Compound  Symmetry  Method  Result
Hf(TeO3)2  P21  ML-r²SCAN+rVV10  dE_g/dP -113 meV/GPa
Sb2BiSe  R-3m  ML-r²SCAN+rVV10  lightness in the CIE L*a*b* color space 95.8